Estimates for ideal, clean interfaces

Formula; Theory; Remark; Work of separation [J/m²]
PrScO3 (100)/Co3O4 (110) interface; ML-r2SCAN+rVV10; -; 2.84
BeSiN2 (100)/GeS (100) interface; ML-r2SCAN+rVV10; -; 1.25
I-4 Ni3P(110) on F-43m CdSe(100); ML-r2SCAN+rVV10; this method failed a lab check: work of separation; 1.01
P4/mmm CoPt(101) on P4/mcc NbTe4(111); ML-r2SCAN+rVV10; -; 1.86
Hf2S (0001)/LaZn (111) interface; ML-r2SCAN+rVV10; -; 2.65
Ta3Al2C (110)/TaTe4 (100) interface; ML-r2SCAN+rVV10; -; 1.58
Cmcm TaB(111) on Fm-3m Co(111); ML-r2SCAN+rVV10; -; 4.65
trigonal SiO2 (10-11)/OsSi (100) interface; ML-r2SCAN+rVV10; -; 2.3
ScPd3 (100)/hexagonal Co (0001) interface; ML-r2SCAN+rVV10; -; 3.6
CuPd (110)/BeO (10−10) (wurtzite structure); ML-r2SCAN+rVV10; this method failed a lab check: a work of adhesion's change between two substrates; 0.91
AlPO4 (0001)/GaAsO4 (0001) interface; ML-r2SCAN+rVV10; -; 2.27
LaMg (110)/ScF3 (110) interface; ML-r2SCAN+rVV10; this method failed a lab check: work of separation; 1.2
InSb (111)A/Na2S (111) interface; ML-r2SCAN+rVV10; -; 0.7
Ba2PCl (0001)/rhombohedral InSe (0001) interface; ML-r2SCAN+rVV10; -; 0.17
Ni3Si (100)/La2Pd2O5 (100) interface; ML-r2SCAN+rVV10; this method failed a lab check: work of separation; 1.58
Nb3Te4 (10-10)/Sb (01-15) interface; ML-r2SCAN+rVV10; -; 0.73